Estimated by a model fitted to DFT

estimated r²SCAN+rVV10 predicts that rhombohedral NaInSe$_2$(10$\bar{1}$4) with a cubic TlBr(110) overlayer has a work of separation (WoS) of 0.41 J m⁻². estimated r²SCAN+rVV10 gives monoclinic ZrTe$_3$(10$\bar{1}$) with a cubic NiMnSb(111) overlayer a work of separation (WoS) of 1.92 J m⁻². estimated r²SCAN+rVV10 predicts that B2 HoRh(111) with a cubic ScAl$_3$(100) overlayer has a work of separation (WoS) of 3.46 J m⁻². estimated r²SCAN+rVV10 gives cubic CoAl(100) with a tetragonal FePt(101) overlayer a work of separation (WoS) of 4.44 J m⁻². estimated r²SCAN+rVV10 predicts that P42/mnm RuO2(110) on I-42d CdSnAs2(100) (remark: this method failed a lab check: work of separation) has a work of separation (WoS) of 1.25 J m⁻². estimated r²SCAN+rVV10 gives Pm-3n Nb3Ge(111) on I41md NbAs(101) a work of separation (WoS) of 3.33 J m⁻². estimated r²SCAN+rVV10 gives antifluorite Mg$_2$Si(110) with a cubic SrTl(110) overlayer (remark: this method failed a lab check: work of separation) a work of separation (WoS) of 1.19 J m⁻². estimated r²SCAN+rVV10 gives Ag(111) in contact with B-terminated ZrB$_2$(0001) (remark: this method has passed no lab check, and failed one on pairs that react) an interfacial cleavage energy of 2.91 J m⁻². estimated r²SCAN+rVV10 gives fluorite-type NiSi$_2$(111) with a hexagonal Nb$_2$GaC(0001) overlayer a work of separation (WoS) of 3.93 J m⁻². estimated r²SCAN+rVV10 gives Fm-3m Co(100) on P21/m ZrTe3(001) a work of separation (WoS) of 1.46 J m⁻². estimated r²SCAN+rVV10 gives C2/c MgGeO3(110) on Fm-3m BaF2(111) a work of separation (WoS) of 0.79 J m⁻². estimated r²SCAN+rVV10 predicts that orthorhombic ScSi(010) with a trigonal Ti$_3$O(10$\bar{1}$0) overlayer has a work of separation (WoS) of 2.36 J m⁻². estimated r²SCAN+rVV10 gives perovskite YScO$_3$(100) with a MAX-phase Zr$_2$InN(0001) overlayer (remark: this method failed a lab check: work of separation) a work of separation (WoS) of 2.29 J m⁻². estimated r²SCAN+rVV10 predicts that cubic GaSb(110) with a fcc Cu(111) overlayer (remark: this method failed a lab check: work of separation) has a work of separation (WoS) of 1.64 J m⁻². estimated r²SCAN+rVV10 predicts that trigonal Pr$_2$O$_3$(01$\bar{1}$1) with a tetragonal PdHg(101) overlayer (remark: this method failed a lab check: work of separation) has a work of separation (WoS) of 0.99 J m⁻². estimated r²SCAN+rVV10 gives WC-type ZrTe(10$\bar{1}$1) with a η′-Cu$_6$Sn$_5$(001) overlayer a work of separation (WoS) of 1.94 J m⁻².